Estimated by a model fitted to DFT

Crystal & Theory & Remark & Ideal work of separation [J/m²] \\
\hline
tetragonal CoSn2(100) on a cubic NaCl(110) substrate & surrogate r2SCAN+rVV10 & this method failed a lab check: work of separation & 0.31 \\
cubic TiW(111) [bcc (111)] on a cubic LaMg(100) substrate & surrogate r2SCAN+rVV10 & - & 2.95 \\
Bi(0001) on Ni2Si(101) (Co2Si structure) & surrogate r2SCAN+rVV10 & this method has passed no lab check, and failed one on pairs that react & 1.48 \\
tetragonal V3B2(100) on a hexagonal YCuO2(11-22) substrate & surrogate r2SCAN+rVV10 & this method failed a lab check: work of separation & 2.6 \\